Machine-learning estimates, not calculations

ML-estimated r²SCAN+rVV10 predicts that the hexagonal YGa2(0001)/cubic ytterbium(100) interface has a W_sep of 2.22 J m-2.

ML-estimated r²SCAN+rVV10 gives the orthorhombic Cu3Sn(021)/hexagonal zirconium diboride (10-11) interface a W_sep of 2.81 J m-2.

ML-estimated r²SCAN+rVV10 gives the rhombohedral zinc metatitanate (0001)/rhombohedral CaPdF6(11-20) interface a W_sep of 0.8 J m-2.

ML-estimated r²SCAN+rVV10 predicts that the fcc gold(100)/tetragonal hafnium oxide (001) interface (remark: this method failed a lab check: work of separation) has a W_sep of 0.66 J m-2.